Output of a DFT surrogate for real and hypothetical materials:

formula & functional & remark & work of separation [J m⁻²] \\
\hline
P6$_3$/mmc V$_2$AlC(0001) on a R-3m GaGeTe(0001) substrate & ML-r2SCAN+rVV10 & this method failed a lab check & 1.56 \\
Cmc2$_1$ Zn$_2$PN$_3$(100) on an Amm2 KNbO$_3$(010) substrate & ML-r2SCAN+rVV10 & this method failed a lab check & 0.83 \\
F-43m CuBr(110) on a Fm-3m MgO(100) substrate & ML-r2SCAN+rVV10 & this method failed a lab check & 0.28 \\
Fm-3m Ag(111) on P4/mbm Ta3B2(100) & ML-r2SCAN+rVV10 & this method failed a lab check & 2.91 \\